Within ML-HSE06 + SOC, AlSb/Al0.5625Ga0.4375As0.4375Sb0.5625 on GaAs0.125Sb0.875(001) (remark: this method failed a lab check) is found to have a conduction band offset Ec(Al0.5625Ga0.4375As0.4375Sb0.5625) − Ec(AlSb) of -0.18 eV.
Within ML-r²SCAN+rVV10 with HSE06 band edges, Cs2HgO2(001) (I4/mmm) on top of NiBr2(0001) (R-3m) is found to have a valence band offset Ev(Cs2HgO2) − Ev(NiBr2) of 1.59 eV.
Ba0.5Pb0.5TiO3/KNb0.75Sb0.25O3 on KTaO3(001) was studied in an ML model of a dielectric-dependent hybrid + SOC (remark: this method failed a lab check), where its valence band offset Ev(Ba0.5Pb0.5TiO3) − Ev(KNb0.75Sb0.25O3) equals 0.99 eV.
a C(0001) (P6_3/mmc)/Cu2CdSiSe4(010) (Pmn2_1) junction was studied in ML-r²SCAN+rVV10 (remark: this method failed a lab check), where its interface separation energy equals 0.28 J/m².